Every entry in this file is a machine-learned estimate of what the listed functional would return, not a calculated or measured result. Some random noise has been added.

Here the relaxed separation work for the Mo(110)/ZrO2(001) (tetragonal zirconia structure) interface with a sheet density of 8.9e14 chlorine atoms per cm² (remark: not checked against measurements) is given by estimated DFT (r2SCAN) as 0.17 J m⁻².
The estimated DFT (r2SCAN) prediction for the dopant segregation energy of the TiAl3 (D022)/Si(100) heterointerface hosting one tantalum atom in an interstitial position (remark: an idealized interface) is about -1.72 eV.
Estimated hybrid DFT (HSE06) interstitial binding energy (relative to the existing neutral cluster and a distant neutral interstitial, positive if bound) for a single InV defect in diamond cubic silicon (Fd-3m) with one tantalum atom in an interstitial position attached: about 2.4 eV.
The estimated hybrid DFT (HSE06) total binding energy (fully separated minus clustered, neutral charge states throughout) for a vacancy whose nearest neighbours include one In and two Mg in silicon-I is 5.2 eV.
Within the estimated hybrid DFT (HSE06) approximation, the binding energy Eb for neutral defects (positive means attraction) for O on Ge's site next to Sc on Ge's site in zinc-blende SiGe (F-43m, an ordered alloy) takes the value 3.2 eV.
Estimated hybrid DFT (HSE06) | a vacancy with one As on neighbouring lattice sites in diamond cubic Si after capturing interstitial boron | trap binding energy (last interstitial only, all species neutral, positive if trapped) | 6.83 eV
With exchange and correlation described by estimated hybrid DFT (HSE06), the E_bind (neutral defects, energy cost of separating the pair) for the Bi-Mo pair (Bi_O–Mo_i) in cuprite Cu2O is about 1.8 eV.
